Estimated by a model fitted to DFT

Compound	Functional	Remark	Work of separation [J/m2]
R-3c LaCuO3(01-12) on P4/mmm CoPt(100)	estimated r2SCAN+rVV10	-	3.9
niobium(110) [Im-3m] covered by silver(111) [Fm-3m]	estimated r2SCAN+rVV10	-	2.9
gallium oxide (100) [C2/m] covered by platinum dioxide (100) [Pnnm]	estimated r2SCAN+rVV10	-	1.6
tantalum arsenide (001) [I4_1md] covered by TbZn(110) [Pm-3m]	estimated r2SCAN+rVV10	-	3.3
barium stannate (100) [Pm-3m] covered by CuAl(001) [C2/m]	estimated r2SCAN+rVV10	this method failed a lab check: work of separation	2.6
YCo5(10-10) [P6/mmm] covered by Pd3Sn(100) [Pm-3m]	estimated r2SCAN+rVV10	-	3.5
NiMnSb(110) [F-43m] covered by Nb3S4(10-10) [P6_3/m]	estimated r2SCAN+rVV10	-	1.5
silicon(111) [Fd-3m] covered by PtAl(111) [P2_13]	estimated r2SCAN+rVV10	this method failed a lab check: work of separation	3.7
Nb3Au(100) [Pm-3n] covered by Ta2Te3(20-1) [C2/m]	estimated r2SCAN+rVV10	-	1.7
molybdenum trioxide (100) [Pnma] covered by magnesium telluride (11-20) [P6_3mc]	estimated r2SCAN+rVV10	-	0.6
indium(101) [I4/mmm] covered by YCu5(0001) [P6/mmm]	estimated r2SCAN+rVV10	-	2.2
P63mc ZnO(10-10) on P213 RuSi(100)	estimated r2SCAN+rVV10	-	1.7
lanthanum nitride (100) [Fm-3m] covered by strontium carbonate (101) [Pnma]	estimated r2SCAN+rVV10	-	0.7
Pnma PdSi(011) on P63/mmc Ru(0001)	estimated r2SCAN+rVV10	-	3.7
R-3m B6O(10-11) on P6322 BaAl2O4(0001)	estimated r2SCAN+rVV10	-	3.2
Immm K2PtS2(011) on P-31m BaSb2O6(11-20)	estimated r2SCAN+rVV10	-	0.6